Machine-learning estimates for possibly hypothetical materials (not simulated directly):

Formula & Method & Remark & Result \\
\hline
junction between In$_{0.1875}$Al$_{0.125}$Ga$_{0.6875}$As$_{0.6875}$P$_{0.3125}$ and InAlP (In content 68.75%), pseudomorphic on In$_{0.875}$Ga$_{0.125}$P(110) & ML-HSE06 + SOC & this method failed a lab check & conduction band offset ΔE$_{c}$ (positive if lower in In$_{0.1875}$Al$_{0.125}$Ga$_{0.6875}$As$_{0.6875}$P$_{0.3125}$) 0.37 eV \\
junction between In$_{0.5625}$Ga$_{0.4375}$As$_{0.1875}$P$_{0.75}$Sb$_{0.0625}$ and InAlAs (In content 50%), pseudomorphic on GaAs(001) & ML-HSE06 + SOC & this method failed a lab check & conduction band offset ΔE$_{c}$ (positive if lower in In$_{0.5625}$Ga$_{0.4375}$As$_{0.1875}$P$_{0.75}$Sb$_{0.0625}$) 0.17 eV \\
junction between AlGaAs (Al content 25%) and SiGe (Ge content 62.5%), pseudomorphic on In$_{0.125}$Ga$_{0.875}$As(110) & ML-HSE06 + SOC & this method failed a lab check & conduction band offset ΔE$_{c}$ (positive if lower in Al$_{0.25}$Ga$_{0.75}$As) -0.22 eV \\
junction between CdSe and In$_{0.25}$Al$_{0.75}$As$_{0.1875}$Sb$_{0.8125}$, pseudomorphic on InAs(110) & ML-HSE06 + SOC & this method failed a lab check & conduction band offset ΔE$_{c}$ (positive if lower in CdSe) 1.20 eV \\
junction between Al$_{0.6875}$Ga$_{0.3125}$As$_{0.6875}$P$_{0.3125}$ and AlGaAs (Al content 50%), pseudomorphic on GaAs(001) & ML-HSE06 + SOC & this method failed a lab check & conduction band offset ΔE$_{c}$ (positive if lower in Al$_{0.6875}$Ga$_{0.3125}$As$_{0.6875}$P$_{0.3125}$) 0.25 eV \\
junction between AlAsP (P content 18.75%) and In$_{0.0625}$Ga$_{0.9375}$As$_{0.625}$Sb$_{0.375}$, pseudomorphic on GaP(001) & ML-HSE06 + SOC & this method failed a lab check & conduction band offset ΔE$_{c}$ (positive if lower in AlAs$_{0.8125}$P$_{0.1875}$) 0.25 eV \\
junction between In$_{0.125}$Al$_{0.875}$As$_{0.25}$Sb$_{0.75}$ and InAlAs (In content 75%), pseudomorphic on InP(110) & ML-HSE06 + SOC & this method failed a lab check & conduction band offset ΔE$_{c}$ (positive if lower in In$_{0.125}$Al$_{0.875}$As$_{0.25}$Sb$_{0.75}$) -0.54 eV \\
junction between ZnSe and AlAs, pseudomorphic on GaSb(001) & ML-HSE06 + SOC & this method failed a lab check & conduction band offset ΔE$_{c}$ (positive if lower in ZnSe) 0.22 eV \\
junction between In$_{0.6875}$Al$_{0.3125}$As$_{0.5625}$P$_{0.4375}$ and In$_{0.875}$Ga$_{0.125}$As$_{0.8125}$P$_{0.1875}$, pseudomorphic on GaSb(110) & ML-HSE06 + SOC & this method failed a lab check & conduction band offset ΔE$_{c}$ (positive if lower in In$_{0.6875}$Al$_{0.3125}$As$_{0.5625}$P$_{0.4375}$) -0.37 eV \\
junction between SiGe (Ge content 15.625%) and Al$_{0.75}$Ga$_{0.25}$As$_{0.625}$Sb$_{0.375}$, pseudomorphic on InP(001) & ML-HSE06 + SOC & this method failed a lab check & conduction band offset ΔE$_{c}$ (positive if lower in Si$_{0.84375}$Ge$_{0.15625}$) 0.91 eV \\
junction between InAlAs (In content 87.5%) and In$_{0.5}$Al$_{0.5}$P$_{0.5}$Sb$_{0.5}$, pseudomorphic on GaP(001) & ML-HSE06 + SOC & this method failed a lab check & conduction band offset ΔE$_{c}$ (positive if lower in In$_{0.875}$Al$_{0.125}$As) 0.24 eV \\
junction between InAlAs (In content 18.75%) and Cd$_{0.5}$Mg$_{0.5}$S$_{0.3125}$Se$_{0.6875}$, pseudomorphic on InAs$_{0.25}$P$_{0.75}$(110) & ML-HSE06 + SOC & this method failed a lab check & conduction band offset ΔE$_{c}$ (positive if lower in In$_{0.1875}$Al$_{0.8125}$As) -0.41 eV \\
junction between InP and ZnMgTe (Zn content 87.5%), pseudomorphic on In$_{0.5}$Al$_{0.5}$As(001) & ML-HSE06 + SOC & this method failed a lab check & conduction band offset ΔE$_{c}$ (positive if lower in InP) 1.09 eV \\
junction between InGaAs (In content 50%) and InAlAs (In content 56.25%), pseudomorphic on GaSb(001) & ML-HSE06 + SOC & this method failed a lab check & conduction band offset ΔE$_{c}$ (positive if lower in In$_{0.5}$Ga$_{0.5}$As) 0.46 eV \\
junction between Zn$_{0.6875}$Cd$_{0.3125}$S$_{0.75}$Se$_{0.25}$ and ZnSeTe (Te content 18.75%), pseudomorphic on GaAs(001) & ML-HSE06 + SOC & this method failed a lab check & conduction band offset ΔE$_{c}$ (positive if lower in Zn$_{0.6875}$Cd$_{0.3125}$S$_{0.75}$Se$_{0.25}$) 0.28 eV \\
junction between InGaAs (In content 56.25%) and Al$_{0.3125}$Ga$_{0.6875}$As$_{0.8125}$P$_{0.1875}$, pseudomorphic on In$_{0.5}$Ga$_{0.5}$As(001) & ML-HSE06 + SOC & this method failed a lab check & conduction band offset ΔE$_{c}$ (positive if lower in In$_{0.5625}$Ga$_{0.4375}$As) 0.61 eV \\